Approximate values from a learned model for possibly hypothetical materials (not first-principles results):

With ML-r2SCAN with HSE06 band edges, we obtain for a N-for-Ge substitution in Be2GeSiP4 (I-4) (remark: further charges may be stable) an acceptor level (1−/0) above E_v of 1.22 eV.
With ML-r2SCAN+rVV10, we obtain for monolayer BiOBr on Rh(111) an energy per unit area to separate the interface into unrelaxed slabs of 0.60 J/m^2.
With ML-DFT (r2SCAN), we obtain for Ca7YMg10AgPt (P1) a plasma frequency ω_p of 3.22 eV.
With ML-r2SCAN+rVV10, we obtain for 81.7HfO2·18.3B2O3 glass (remark: a learned potential made the glass) a formation energy relative to the pure elements of -3.40 eV/atom.
With ML-DFT (r2SCAN), we obtain for In8SbP7 (F-43m) a κ_L (avg., isotopically pure, 300 K, r2SCAN-BTE) of 26.3 W/m·K.
Calculations on Y vacancy (V_Y) diffusion in Y3NbO7 (Cmcm) (ion charge: 3, path: the easiest) with ML-r2SCAN on a learned potential's paths yield an E_mig of 2.25 eV.
With ML-DFT (r2SCAN), we obtain for ScCu2Ga on ZnS(001) an interfacial energy σ of -0.62 J/m^2.
With ML-DFT (r2SCAN), we obtain for Sc4ThTi4O16 (I4_1/a) a hole mass of 2.75 m_e.